{"formula": "a-Al0.83Si0.17O1.02N0.38", "xc": "ML-r²SCAN", "remark": "a learned potential made the glass", "ΔE_form [eV atom⁻¹]": -2.5}
{"formula": "amorphous Sr38Si30Mg20Al12 oxide", "xc": "ML-r²SCAN", "remark": "a learned potential made the glass", "ΔE_form [eV atom⁻¹]": -3.1}
{"formula": "a-(Al2O3)0.391(SrO)0.376(Ta2O5)0.113(SiO2)0.12", "xc": "ML-r²SCAN", "remark": "a learned potential made the glass", "ΔE_form [eV atom⁻¹]": -3.2}
{"formula": "a-Ga0.6La0.32Sc0.08O1.05N0.3", "xc": "ML-r²SCAN", "remark": "a learned potential made the glass", "ΔE_form [eV atom⁻¹]": -2.4}
{"formula": "a-Ta0.4Si0.36Mg0.24O1.47N0.32", "xc": "ML-r²SCAN", "remark": "a learned potential made the glass", "ΔE_form [eV atom⁻¹]": -2.6}
{"formula": "a-Ga10Si14As5Se71 (at.%)", "xc": "ML-r2SCAN+D3", "remark": "a learned potential made the glass", "ΔE_form [eV atom⁻¹]": -0.3}
{"formula": "a-(Al2O3)0.328(Ta2O5)0.164(SiO2)0.284(MgO)0.224", "xc": "ML-r²SCAN", "remark": "a learned potential made the glass", "ΔE_form [eV atom⁻¹]": -3.0}
{"formula": "a-Ge22As5Te34S39 (at.%)", "xc": "ML-r2SCAN+D3", "remark": "a learned potential made the glass", "ΔE_form [eV atom⁻¹]": -0.1}
{"formula": "a-Ga2O3–SrO (68.1 mol% Ga2O3, 31.9 mol% SrO)", "xc": "ML-r²SCAN", "remark": "a learned potential made the glass", "ΔE_form [eV atom⁻¹]": -2.4}
{"formula": "a-Al4Sb8Te49Se39 (at.%)", "xc": "ML-r2SCAN+D3", "remark": "a learned potential made the glass", "ΔE_form [eV atom⁻¹]": 0.0}
{"formula": "a-Al0.67Si0.33O1.38N0.19", "xc": "ML-r²SCAN", "remark": "a learned potential made the glass", "ΔE_form [eV atom⁻¹]": -2.8}
{"formula": "a-Ge19As27Te44Se10 (at.%)", "xc": "ML-r2SCAN+D3", "remark": "a learned potential made the glass", "ΔE_form [eV atom⁻¹]": 0.1}